# ML estimates for known or invented materials (not simulated directly)

Compound & Space group & System & Functional & Remark & Result \\
\hline
Si0.4375Ge0.5625/In0.5625Al0.25Ga0.1875As on Ge(110) & - & - & ML-HSE06 with spin–orbit coupling & this method failed a lab check & valence band step from In0.5625Al0.25Ga0.1875As to Si0.4375Ge0.5625 0.17 eV \\
Sr4Se3O & P2/c & at 300 K & ML-r2SCAN+rVV10 & - & isotopically pure κph 3.15 W/m-K \\
P4/mmm CoPt(100)/Fd-3m Si(110) stack & - & - & ML-r2SCAN+rVV10 & this method failed a lab check & interface separation energy 4.36 J m-2 \\
Cmc21 SrBi2Ta2O9(100)/Pm-3m PbTiO3(100) heterojunction, coincidence cell 2 & - & - & ML-r2SCAN+rVV10 with HSE06 band edges & - & valence band step from PbTiO3 to SrBi2Ta2O9 -0.81 eV \\
Ca3InGaF12 & P21212, #18 & - & ML-r²SCAN & - & E_f -3.58 eV/atom \\
FeIr deposited on amorphous ZrO2, interfacial oxygen 2 nm⁻² & - & - & ML-r²SCAN & a learned potential made the glass & work of adhesion Wad for rigid separation 2.41 J m-2 \\
K2Cd3Te4 & Pnma, #62 & - & ML-r2SCAN+rVV10 & - & bulk modulus 22.4 GPa \\
Ge6Se48Sn39Te7 glass & - & - & ML-r²SCAN & a learned potential made the glass & static relative permittivity εr 30.0 \\
Zr4PdGa & I422, #97 & - & ML-r²SCAN & - & shear modulus 23.7 GPa \\
Li3Sr2NbP4 & C2, #5 & - & ML-r²SCAN & - & mh* 0.87 mₑ \\
Co deposited on amorphous HfO2, interfacial oxygen 4.5 nm⁻² & - & - & ML-r²SCAN & a learned potential made the glass & work of adhesion Wad for rigid separation 2.61 J m-2 \\
YGa6/AlN(000-1) Schottky junction & - & - & ML-r2SCAN with HSE06 band edges & this method failed a lab check & n-type Schottky barrier 2.61 eV \\
CuAuSi (210) surface & Pnma, #62 & - & ML-r²SCAN & - & DFT-r2SCAN adsorption energy of atomic oxygen -0.70 eV \\
BeHgS2 & R3m & Hg and Be on each other's sites, charge: 0 & ML-r²SCAN & - & antisite pair formation energy (nearby sites) -0.12 eV \\
interface of MgS0.375Se0.5625Te0.0625 with InAsP (P content 75%) on a (110) Hg0.1875Cd0.8125S substrate & - & - & ML-HSE06 with spin–orbit coupling & this method failed a lab check & conduction band step from MgS0.375Se0.5625Te0.0625 to InAs0.25P0.75 -0.85 eV \\
BeIn6As4Se4 (110) surface & F-43m, #216 & - & ML-r2SCAN+rVV10 & - & surface energy 0.61 J m-2 \\
CsGaCr2O8 & C2/m, #12 & - & ML-r²SCAN & - & electron effective mass 3.5 mₑ \\
Cu9Na4Te11 (11-2) surface & Cm, #8 & - & ML-r²SCAN & - & surface energy 0.26 J m-2 \\
MgTa4Rh5 & P4/mmm, #123 & - & ML-r²SCAN & - & bulk modulus 214 GPa \\
YScRh2Te2 & Pmn21, #31 & - & ML-r2SCAN+rVV10 & - & E_f -1.20 eV/atom \\
NaIn3B2H12 & Pnma, #62 & - & ML-r²SCAN & - & estimated VBM–CBM gap 3.55 eV \\
GdRu2Ga2 & I4/mmm, #139 & - & ML-GGA-PBEsol & - & resistivity ρ at 300 K 29.4 μΩ-cm \\
NbI5 & P-1 & (010) surface & ML-r2SCAN+rVV10 & - & surface energy 0.15 J m-2 \\
V2W3Ru (11-20) surface & R-3m, #166 & - & ML-r²SCAN & - & workfunction 4.66 eV \\